Estimates, from a fitted model

For each compound: ML-estimated Debye temperature Θ_D [K]; ML-estimated highest zone-center phonon frequency [cm⁻¹]
Nd4Cu0.15Mn1.4Ag1.25Ge4 280 240
VAg2C2 320 1100
LiGe4Ru 360 340
ZrTi2Ni2Mg2P4 480 420
Ba0.85Ir4Pb0.24As11.76 300 290
Ba0.7Ta0.3Te5Pd 150 210
Al7Er2 400 320
Si2MoBr2 250 530